Estimates, from a fitted model

For each compound: ML-estimated enthalpy of formation [eV atom⁻¹]; ML-estimated thermal conductivity [W/(cm K)]; ML-estimated Debye temperature Θ_D [K]; ML-estimated atomic volume [Å³]; ML-estimated T_m [K]
Y3S4 (yttrium sulfide): -2.4 0.0390 330 21.6 2005
Ga2O2.94S0.06: -2.2 0.089 554 10.59 1903
RuC: 0.11 0.73 587 9.85 2108
CaSmGa2H3S7: -1.2 0.0099 277 19.57 981
Eu2Sb2S5: -1.3 0.0098 223 25.1 1184
NdZnGaCl8: -1.9 0.0067 195 26.9 628
SI4: 0.08 0.0085 101 39.7 387
Cs6GdTaC3O13: -2.3 0.0090 218 19.41 1263
FeGeAg2Se4: -0.29 0.0055 190 24.2 960
KEuGe2S6 (C2/c): -1.1 0.0123 216 24.5 1091
Mg0.87Cu0.13O (magnesium copper oxide): -2.8 0.097 796 9.37 2285
Mg3P (magnesium phosphide): -0.45 0.198 452 20.7 1190
PH3: 0.02 0.057 235 13.85 205
In2Se2.09Te0.91: -0.57 0.0106 158 32.8 1067
As0.02P0.98 (Cmce): -0.04 0.216 301 19.61 889
CsSe (cesium selenide): -1.1 0.0069 123 43.9 890